Approximate values: calculated results with some random noise added.

Next is the vacancy-Si pair (v(O)–Si(Hf)) in monoclinic hafnium oxide (P2₁/c, #14), where approximate hybrid DFT (HSE06) puts the metastable triple acceptor level (2-/3-) above Ev at 5.30 eV.
At the approximate DFT (r2SCAN) level, the metastable transition level (4+/3+) above Ev for C on O's site next to W on In's site in bixbyite In2O3 (Ia-3) (remark: a level of C_O–W_In may be missing) is 0.74 eV.
The approximate DFT (r2SCAN) result for the metastable double acceptor level (1-/2-) above Ev of Al on Zr's site next to Sr on Zr's site in monoclinic ZrO2 (P21/c) (remark: the host may rearrange around Al_Zr–Sr_Zr(-1)) is about 1.40 eV.
The value we adopt for the approximate hybrid DFT (HSE06) metastable donor level (1+/0) above Ev of Al on Ga's site next to S on O's site in beta-Ga2O3 (C2/m) is about 0.98 eV.
In the approximate DFT (r2SCAN) description of the C-Al pair (C(O)–Al(Zr)) in HZO (Pc, #7, ordered arrangement of the alloy atoms), the metastable transition level (4+/3+) above Ev is about 1.7 eV.
This section concerns the vacancy-P pair (v(N)–P(Si)) in β-silicon nitride (P6₃/m, #176) (remark: P_Si–v_N can rearrange into a lower defect), whose metastable double donor level (2+/1+) above Ev in approximate hybrid DFT (HSE06) is 2.2 eV.
With exchange and correlation described by approximate hybrid DFT (HSE06), the metastable double donor level (2+/1+) above Ev for the P-F pair (P(Si)–F(O)) in hafnium silicate (I4₁/amd, #141) is about 4.47 eV.
For reference, the approximate hybrid DFT (HSE06) metastable donor level (1+/0) above Ev for the Li-Sr pair (Liᵢ–Sr(Hf)) in monoclinic hafnium oxide (remark: the host may rearrange around Sr_Hf–Li_i(+1)) is about 1.47 eV.
System: the H-H pair (Hᵢ–Hᵢ) in bixbyite yttrium oxide; functional: approximate DFT (r2SCAN); metastable donor level (1+/0) above Ev: about 1.07 eV.
Based on approximate hybrid DFT (HSE06), the metastable donor level (1+/0) above Ev for the N-Al pair (N(O)–Al(Ti)) in anatase titanium dioxide (I4₁/amd, #141) (remark: the host may rearrange around Al_Ti–N_O(0)) is estimated at about 3.4 eV.
What does approximate DFT (r2SCAN) give for the metastable acceptor ionization energy (0/1-) of a Mg-on-Ti substitution in anatase (titanium dioxide)? about 0.7 eV.
Within the approximate hybrid DFT (HSE06) approximation, the metastable double acceptor level (1-/2-) above Ev for the H-vacancy pair (Hᵢ–v(Hf)) in hafnium oxide (Pca2₁, #29) takes the value 2.1 eV.
When Ge on Si's site next to a vacancy of Si in beta-Si3N4 (P63/m) (remark: Ge_Si–v_Si can rearrange into a lower defect) is treated with approximate PBE0, the metastable triple acceptor level (2-/3-) above Ev is about 3.95 eV.
For a system consisting of the Y-C pair (Y(Hf)–C(O)) in monoclinic hafnium oxide (P2₁/c, #14), the approximate DFT (r2SCAN) metastable acceptor ionization energy (0/1-) is 2.52 eV.
In the case of the vacancy-Al pair (v(Zn)–Al(Zn)) in IGZO (P2/m, #10, ordered arrangement of the alloy atoms) (remark: the host may rearrange around Al_Zn–v_Zn(+2); a lower state of Al_Zn–v_Zn(+2) may be missing), the metastable double donor level (2+/1+) above Ev from approximate DFT (r2SCAN) is 0.26 eV.
The approximate DFT (r2SCAN) prediction for the metastable acceptor ionization energy (0/1-) of the vacancy-Zr pair (v(La)–Zr(La)) in A-lanthanum oxide (remark: the host may rearrange around Zr_La–v_La(0)) is 1.35 eV.
The approximate hybrid DFT (HSE06) metastable triple acceptor level (2-/3-) above Ev for F on O's site next to W on Hf's site in HfZrO4 (Pc, an ordered alloy) (remark: some electrons of F_O–W_Hf(-2) may be the host's own) is about 5.15 eV.
